Surrogate-model predictions

Within ML-estimated r2SCAN+rVV10, TiN(100) on YbHg(110) is found to have a work of separation of 1.57 J m⁻². Within ML-estimated r2SCAN+rVV10, LaMg(100) on La2O2S(01-11) (remark: this method failed a lab check: work of separation) is found to have a work of separation of 1.19 J m⁻². LaGa2(10-11) on LaAsTe(001) was studied in ML-estimated r2SCAN+rVV10 (remark: this method failed a lab check: work of separation), where its work of separation equals 1.18 J m⁻². Within ML-estimated r2SCAN+rVV10, NbGe2(10-10) on ThO2(110) (remark: this method failed a lab check: work of separation) is found to have a work of separation of 1.49 J m⁻². Mo3Al2C(110) on Al2TiO5(010) was studied in ML-estimated r2SCAN+rVV10 (remark: this method failed a lab check: work of separation), where its work of separation equals 1.69 J m⁻². P4/nmm Ta2Se(001) on I-42m Ag2BaGeS4(001) was studied in ML-estimated r2SCAN+rVV10 (remark: this method failed a lab check: work of separation), where its work of separation equals 0.41 J m⁻². YSi(111) on Ni3C(10-14) was studied in ML-estimated r2SCAN+rVV10, where its work of separation equals 3.68 J m⁻². YGa2(0001) on Si2N2O(100) was studied in ML-estimated r2SCAN+rVV10 (remark: this method failed a lab check: work of separation), where its work of separation equals 3.88 J m⁻². Within ML-estimated r2SCAN+rVV10, BaCO3(001) on Ba2TiSi2O8(110) is found to have a work of separation of 1.33 J m⁻². Within ML-estimated r2SCAN+rVV10, BiTi8O7(010) on KO(111) (remark: this method failed a lab check: work of separation) is found to have a work of separation of 0.5 J m⁻². Within ML-estimated r2SCAN+rVV10, CaTiO3(100) on PbSe(110) is found to have a work of separation of 0.51 J m⁻². NbGa3(112) on InTe(111) was studied in ML-estimated r2SCAN+rVV10, where its work of separation equals 1.36 J m⁻². KO(111) on Sr2Si(010) was studied in ML-estimated r2SCAN+rVV10, where its work of separation equals 0.64 J m⁻². Im-3m Ir3Ge7(110) on P3121 GeO2(10-11) was studied in ML-estimated r2SCAN+rVV10 (remark: this method failed a lab check: work of separation), where its work of separation equals 1.62 J m⁻². P6/mmm NbAu2(11-20) on P63/mmc Hf(10-11) was studied in ML-estimated r2SCAN+rVV10, where its work of separation equals 4.27 J m⁻². Au(111) on CaNb2O6(100) was studied in ML-estimated r2SCAN+rVV10 (remark: this method failed a lab check: work of separation), where its work of separation equals 0.57 J m⁻². Fe(100) on ZnGa2O4(110) was studied in ML-estimated r2SCAN+rVV10 (remark: this method failed a lab check: work of separation), where its work of separation equals 1.8 J m⁻². Pnma PtGe(001) on P4/mmm K2PtCl4(001) was studied in ML-estimated r2SCAN+rVV10 (remark: this method failed a lab check: work of separation), where its work of separation equals 0.3 J m⁻². Within ML-estimated r2SCAN+rVV10, TiGa3(112) on NbTe2(10-1) is found to have a work of separation of 0.89 J m⁻². NiAl(110) on Ti-ended Ti2AlN(0001) (211 MAX structure) was studied in ML-estimated r2SCAN+rVV10 (remark: this method has passed no lab check, and failed one on pairs that react), where its work of separation equals 4.55 J m⁻². NbRh3(110) on YScO3(100) was studied in ML-estimated r2SCAN+rVV10 (remark: this method failed a lab check: work of separation), where its work of separation equals 2.36 J m⁻². Cu(111) on Rb2PtC2(10-10) was studied in ML-estimated r2SCAN+rVV10 (remark: this method failed a lab check: work of separation), where its work of separation equals 0.55 J m⁻². Pd7Se2(10-1) on TmMg(100) was studied in ML-estimated r2SCAN+rVV10, where its work of separation equals 4.23 J m⁻². Ir2P(110) on MgCu2(110) was studied in ML-estimated r2SCAN+rVV10, where its work of separation equals 3.75 J m⁻².